compound  space group  theory  remark  result
Al₂MnBr₂Cl₆  C2/m  ML-r2SCAN+U+rVV10  -  predicted Eg 4.44 eV
amorphous P82Ni18 oxide  -  ML-r2SCAN with HSE06's shift  a learned potential made the glass; this method failed a lab check  predicted optical gap E_opt from Tauc extrapolation 5.81 eV
Zn(0001)/Si-terminated La₂SiO₅(010)  -  ML-r2SCAN+rVV10  this method failed a lab check  ideal work of separation (W_sep) 0.62 J m⁻²
SrAs₂O₆  P-31m  ML-DFT (r2SCAN)  -  shear modulus of elasticity 65 GPa
amorphous Ge28Si21As6Se26Te19  -  an ML model of a learned potential  -  density 4.29 g/cc
CrIn₃F₆  P6₃mc  ML-r2SCAN+U  -  shear modulus of elasticity 8.5 GPa
Pna21 MgGeN2(010) on I41/amd HfSiO4(101)  -  ML-r2SCAN+rVV10  this method failed a lab check  separation work 1.63 J m⁻²
In₀.₀₆₂₅Al₀.₃₁₂₅Ga₀.₆₂₅As₀.₂₅P₀.₇₅/GaAsSb (Sb content 12.5%) interface, pseudomorphic on In₀.₃₇₅Al₀.₆₂₅As(001)  -  ML-HSE06+SOC  this method failed a lab check  VBM of In₀.₀₆₂₅Al₀.₃₁₂₅Ga₀.₆₂₅As₀.₂₅P₀.₇₅ relative to GaAs₀.₈₇₅Sb₀.₁₂₅ -0.44 eV